Estimated by a model fitted to DFT

crystal; functional; remark; work of separation [J/m²]
hexagonal BaAg₅(0001) covered by hexagonal Cr₂AlC(0001); ML-estimated r2SCAN+rVV10; -; 3.05
Pt3Sn(111) on HfSiO4(101) (zircon structure); ML-estimated r2SCAN+rVV10; this method failed a lab check: a work of adhesion's change between two substrates; 1.31
M'-GdTaO₄(111̄) covered by cubic TmAu(100); ML-estimated r2SCAN+rVV10; this method failed a lab check: work of separation; 1.96
rhombohedral NiBr₂(0001) covered by zinc-blende AlSb(110); ML-estimated r2SCAN+rVV10; -; 0.24
orthorhombic LaScO₃(100) covered by tetragonal CdGeAs₂(110); ML-estimated r2SCAN+rVV10; -; 1.14
α-V₃S(110) covered by cubic ZrMo₂(111); ML-estimated r2SCAN+rVV10; -; 4.14
cubic Ir(100) covered by rock-salt TbAs(100); ML-estimated r2SCAN+rVV10; -; 3.31
Sr(111) in contact with ZrSi₂(001); ML-estimated r2SCAN+rVV10; this method has passed no lab check, and failed one on pairs that react; 1.55
tetragonal ZnGa₂Se₄(100) covered by C49 ZrSi₂(010); ML-estimated r2SCAN+rVV10; this method failed a lab check: work of separation; 1.36
P4/mmm NbIr(101) on P63/mmc Sm(0001); ML-estimated r2SCAN+rVV10; -; 3.41
post-perovskite CaPtO₃(010) covered by rhombohedral KSmS₂(0001); ML-estimated r2SCAN+rVV10; -; 1.62
Ba(110) in contact with K-terminated KMgF₃(001); ML-estimated r2SCAN+rVV10; this method failed a lab check: a work of adhesion's change between two substrates; 0.25
bcc Li(100) covered by NaTl-type LiGa(110); ML-estimated r2SCAN+rVV10; -; 1.21
Fm-3m Ir(100) on P21/m TiS3(10-1); ML-estimated r2SCAN+rVV10; this method failed a lab check: work of separation; 2.7
Pm-3m ErMg(100) on Pnma Ni3B(001); ML-estimated r2SCAN+rVV10; -; 4.04
rhombohedral PdCoO₂(0001) covered by trigonal Ni₂In₃(0001); ML-estimated r2SCAN+rVV10; -; 3.6